Task: estimate the ML-r²SCAN result for Ca$_2$Mo$_3$InGa$_4$ (P$\bar{4}$m2).
Answer: product of resistivity and electron mean free path along the least favourable axis 57 ×10⁻¹⁶ Ω m²

Q: What does ML-r²SCAN give for In$_2$NiGa$_{10}$ (I4/mmm)?
A: The product of resistivity and electron mean free path along the least favourable axis is 19 ×10⁻¹⁶ Ω m².

Task: estimate the ML-r²SCAN result for ZrV$_5$Mo$_6$ (Immm).
Answer: product of resistivity and electron mean free path along the least favourable axis 9 ×10⁻¹⁶ Ω m²

Q: What does ML-r2SCAN+rVV10 give for TiPtTe4 (C2/m)?
A: The product of resistivity and electron mean free path along the least favourable axis is 102 ×10⁻¹⁶ Ω m².

Task: estimate the ML-r2SCAN+rVV10 result for Ni$_2$SnS$_2$ (P6$_3$/mmc).
Answer: product of resistivity and electron mean free path along the least favourable axis 31 ×10⁻¹⁶ Ω m²

Task: estimate the ML-r²SCAN result for Ga$_2$Ni$_2$Pt (P4/mbm).
Answer: product of resistivity and electron mean free path along the least favourable axis 14 ×10⁻¹⁶ Ω m²

Task: estimate the ML-r²SCAN result for ZrPt$_4$Al$_3$ (R$\bar{3}$m).
Answer: product of resistivity and electron mean free path along the least favourable axis 19 ×10⁻¹⁶ Ω m²

Task: estimate the ML-r²SCAN result for Mg2AuAl3 (P63/mmc).
Answer: product of resistivity and electron mean free path along the least favourable axis 20 ×10⁻¹⁶ Ω m²

Task: estimate the ML-r²SCAN result for ThTi$_4$Bi (Pmma).
Answer: product of resistivity and electron mean free path along the least favourable axis 47 ×10⁻¹⁶ Ω m²

Task: estimate the ML-r²SCAN result for Sr$_3$Mg$_{14}$Os$_2$Au (P3m1).
Answer: product of resistivity and electron mean free path along the least favourable axis 35 ×10⁻¹⁶ Ω m²

Q: What does ML-r²SCAN give for Pr$_7$Pt$_2$Rh (Pmm2)?
A: The product of resistivity and electron mean free path along the least favourable axis is 36 ×10⁻¹⁶ Ω m².

Task: estimate the ML-r²SCAN result for Zr$_2$IrN (R$\bar{3}$m).
Answer: product of resistivity and electron mean free path along the least favourable axis 16 ×10⁻¹⁶ Ω m²

Task: estimate the ML-r²SCAN result for Ta3Zn7 (C2/m).
Answer: product of resistivity and electron mean free path along the least favourable axis 22 ×10⁻¹⁶ Ω m²

Task: estimate the ML-r²SCAN result for Ca$_2$AgPt$_3$Al$_4$ (P$\bar{4}$m2).
Answer: product of resistivity and electron mean free path along the least favourable axis 26 ×10⁻¹⁶ Ω m²

Task: estimate the ML-r²SCAN result for InAgAl$_3$ (P2$_1$/m).
Answer: product of resistivity and electron mean free path along the least favourable axis 13 ×10⁻¹⁶ Ω m²

Task: estimate the ML-r²SCAN result for Sr$_4$Pd$_2$Cu$_5$ (P2/m).
Answer: product of resistivity and electron mean free path along the least favourable axis 29 ×10⁻¹⁶ Ω m²

Q: What does ML-r²SCAN give for Zn$_2$NiPdCu$_2$In$_2$ (P$\bar{4}$m2)?
A: The product of resistivity and electron mean free path along the least favourable axis is 9 ×10⁻¹⁶ Ω m².

Task: estimate the ML-r²SCAN result for Mn$_3$Al$_6$Ga$_{14}$Cu$_6$Ru$_9$ (Cmme).
Answer: product of resistivity and electron mean free path along the least favourable axis 75 ×10⁻¹⁶ Ω m²

Task: estimate the ML-r²SCAN result for Pd2AuSb (P4/mmm).
Answer: product of resistivity and electron mean free path along the least favourable axis 14 ×10⁻¹⁶ Ω m²

Q: What does ML-r²SCAN give for ZnRuPt3C2 (Pmmn)?
A: The product of resistivity and electron mean free path along the least favourable axis is 43 ×10⁻¹⁶ Ω m².

Task: estimate the ML-r²SCAN result for MgZrAl2 (P4/mmm).
Answer: product of resistivity and electron mean free path along the least favourable axis 18 ×10⁻¹⁶ Ω m²

Task: estimate the ML-r²SCAN result for Ba$_4$Zn (I4/mmm).
Answer: product of resistivity and electron mean free path along the least favourable axis 79 ×10⁻¹⁶ Ω m²

Task: estimate the ML-r²SCAN result for Y$_5$CoAg$_4$ (P4/mmm).
Answer: product of resistivity and electron mean free path along the least favourable axis 28 ×10⁻¹⁶ Ω m²

Q: What does ML-r²SCAN give for ErGa$_4$ (Imma)?
A: The product of resistivity and electron mean free path along the least favourable axis is 21 ×10⁻¹⁶ Ω m².